{"compound": "bismuth (0001)/spinel-structured magnesium aluminate (001) interface", "method": "ML-r²SCAN+rVV10 with HSE06 band edges", "n-type Schottky barrier height [eV]": 3.47}
{"compound": "titanium nitride (001)/fluorite-structured strontium fluoride (110) interface", "method": "ML-r²SCAN+rVV10 with HSE06 band edges", "n-type Schottky barrier height [eV]": 2.10}
{"compound": "iron (110)/silicon carbide (10−10) (4H type) interface", "method": "ML-r²SCAN+rVV10 with HSE06 band edges", "n-type Schottky barrier height [eV]": 1.52}
{"compound": "lead (111)/TiO2-terminated cubic perovskite-structured strontium titanate (001) interface", "method": "ML-r²SCAN+rVV10 with HSE06 band edges", "n-type Schottky barrier height [eV]": 0.28}
{"compound": "sodium (110)/fluorite-structured strontium fluoride (110) interface", "method": "ML-r²SCAN+rVV10 with HSE06 band edges", "n-type Schottky barrier height [eV]": 1.81}
{"compound": "CuPd (110)/fluorite-structured cadmium fluoride (111) interface", "method": "ML-r²SCAN+rVV10 with HSE06 band edges", "n-type Schottky barrier height [eV]": 0.77}
{"compound": "chromium (110)/thortveitite-structured yttrium disilicate (111) interface", "method": "ML-r²SCAN+rVV10 with HSE06 band edges", "n-type Schottky barrier height [eV]": 1.94}
{"compound": "platinum (001)/berlinite-structured aluminum phosphate (10−12) interface", "method": "ML-r²SCAN+rVV10 with HSE06 band edges", "n-type Schottky barrier height [eV]": 3.66}